Approximate values from a learned model for known or invented materials:

Calculations on CaGa$_{2}$SiO$_{6}$ (P2$_{1}$/c, no. 14) with ML-r2SCAN yield a hole mass of 6.7 m_e.
With ML-r2SCAN, we obtain for the (10-13) surface of HoPdSb (P63/mmc) a work function of 3.16 eV.
With ML-r2SCAN, we obtain for amorphous Ga$_{0.73}$La$_{0.12}$Ta$_{0.09}$Mg$_{0.06}$O$_{1.56}$ (remark: a learned potential made the glass) a formation energy of -2.54 eV/atom.
With ML-HSE06 on a learned potential's paths, we obtain for Mg migration by the vacancy mechanism in MgSiAs2 (I-42d) (charge: 2, path: the easiest) a migration barrier of 0.53 eV.
Calculations on Rb migration by the vacancy mechanism in Rb3PbCl5 (Pnma) (charge: 1, path: the easiest) with ML-r2SCAN+rVV10 on a learned potential's paths yield a migration barrier of 0.54 eV.
Calculations on the CaO(100)/MgF$_{2}$(110) heterointerface, lattice match 4 with ML-r2SCAN+rVV10 with HSE06 band edges yield a valence offset (film less substrate) of 5.19 eV.
With ML-HSE06, we obtain for BaReN$_{2}$ (P6$_{3}$/mmc, no. 194) an estimated band gap of 0.00 eV.
Calculations on V$_{\mathrm{Pd}}$ migration in Pd$_{5}$CuAg$_{2}$ (I4/mmm, no. 139) (path: the easiest) with ML-r2SCAN on a learned potential's paths yield a migration barrier of 0.95 eV.
Calculations on ordered SrZr$_{0.5}$Ti$_{0.5}$O$_{3}$ (P2$_{1}$/c, no. 14) with ML-r2SCAN yield an electronic permittivity of 4.82.
Calculations on N$_{\mathrm{O}}$ in cubic zirconium tungstate (P2$_{1}$3, no. 198) with ML-HSE06 (remark: further charges may be stable) yield a transition level above valence band (0/-1) of 2.06 eV.
Calculations on AuZnSi$_{3}$S$_{5}$ (P1, no. 1) with ML-r2SCAN+rVV10 yield a bulk modulus of 46.6 GPa.
Calculations on crystalline HfRuC$_{2}$/HfO$_{2}$ with ML-r2SCAN (remark: a learned potential made the glass; this method failed a lab check) yield an effective work function of 4.35 eV.